# Output of a DFT surrogate for real and hypothetical materials

Calculations on the (112) surface of La2MnO5 (space group C2/m) with ML-DFT (r2SCAN) yield an E_surf of 0.95 J/m2.

Calculations on Ta12WO33 (space group I4/mmm) with ML-DFT (r2SCAN) yield a hole effective mass mp* of 3.9 mₑ.

With ML-r2SCAN+U, with HSE06's ε∞, we obtain for monoclinic MnNiO12Ta4 (space group P2_1/c, No. 14) an ε(0) of 26.5.

With ML-r2SCAN+rVV10, we obtain for the (1-10) surface of Cs2BaZrTe5 (space group P-1) an E_surf of 0.29 J/m2.

Calculations on monoclinic O5Pb2W (space group C2/m, No. 12) with ML-DFT (r2SCAN) yield a high-frequency dielectric constant ε∞ (r2SCAN) of 4.17.

Calculations on tetragonal Au2BaF8 (space group P4/nnc, No. 126) with ML-r2SCAN+rVV10 yield a formation enthalpy of -2.11 eV/atom.

With ML-r2SCAN+rVV10, we obtain for AgBiPaS4 (space group Imma) an estimated energy gap of 0.38 eV.

With ML-r2SCAN+rVV10 with HSE06 band edges, we obtain for Ir(001)/rock salt-type LiF(110) a barrier height ΦBn of 6.36 eV.

Calculations on Hf3W on amorphous ZrO2 with ML-DFT (r2SCAN) (remark: a learned potential made the glass; this method failed a lab check) yield an effective metal work function of 3.69 eV.

Calculations on the (211) surface of Co2VSn (space group Fm-3m) with ML-DFT (r2SCAN) yield an E_vac − EF of 4.16 eV.

Calculations on Al and In on each other's sites in monoclinic AlIn3O6 (space group P2_1/m, No. 11) (charge: 0) with ML-r2SCAN+rVV10 yield an energy required to interchange two atoms on nearby lattice sites of 0.36 eV.

Calculations on monoclinic S3Si2TeY6 (space group C2/m, No. 12) with ML-DFT (r2SCAN) yield a plasma energy ħω_p of 3.54 eV.

With ML-r2SCAN on a learned potential's paths, we obtain for vacancy-mediated Te self-diffusion in monoclinic Cs3GaTe3 (space group C2/m, No. 12) (ion charge: -2, path: the easiest) a diffusion barrier of 0.64 eV.

With ML-DFT (r2SCAN), we obtain for the rhombohedral Al4GaSb5 (11-20) surface (space group R3m, No. 160) an ionization energy of 5.02 eV.

Calculations on P63/mmc TaS2(0001) on R-3m RbYS2(10-14) with ML-r2SCAN+rVV10 with HSE06 band edges (remark: this method failed a lab check) yield a barrier height ΦBn of 2.91 eV.

Calculations on amorphous Zr0.9Al0.1O1.95 on top of AlGaAs2 with ML-r2SCAN with hybrid band edges (remark: a learned potential made the glass; this method failed a lab check) yield a CBM of Zr0.9Al0.1O1.95 relative to AlGaAs2 of 0.88 eV.

With ML-r2SCAN+rVV10 with HSE06 band edges, we obtain for cubic ZnAl2O4(100) covered by orthorhombic BaTiO3(100) a VBM of BaTiO3 relative to ZnAl2O4 of 1.71 eV.

Calculations on the trigonal CHfN2Th2 (01-12) surface (space group P-3m1, No. 164) with ML-RPBE yield an OH adsorption energy using the revised PBE functional of Hammer, Hansen and Nørskov of -1.77 eV.

With ML-r2SCAN+rVV10, we obtain for Os(0001)/thortveitite-type Y2Si2O7(111) (remark: this method failed a lab check) an ideal work of separation (W_sep) of 1.16 J/m2.

Calculations on the ZrIr2/AlAs(001) contact with ML-r2SCAN with HSE06 band edges (remark: this method failed a lab check) yield a barrier height ΦBn of 0.71 eV.

With ML-r2SCAN+rVV10, we obtain for ML PtS2 on a NiAl(110) electrode a Wad (unrelaxed) of 1.35 J/m2.

With ML-DFT (r2SCAN), we obtain for SiScLaON glass (25.8 at.% Si, 6 at.% Sc, 5.6 at.% La, 50.1 at.% O and 12.5 at.% N) (remark: a learned potential made the glass) an estimated band gap Eg including band-tail states of 3.47 eV.

Calculations on the junction between In0.125Al0.875As0.375Sb0.625 and In0.25Al0.75As0.75Sb0.25 on a (001) InP substrate with ML-HSE06 + spin-orbit coupling (remark: this method failed a lab check) yield a VBM of In0.125Al0.875As0.375Sb0.625 relative to In0.25Al0.75As0.75Sb0.25 of 0.31 eV.

With ML-DFT (r2SCAN), we obtain for a dilute Si solute in cubic Mn (manganese) (space group Fm-3m, No. 225) a ΔH_sol (elemental solute reference) of -0.78 eV.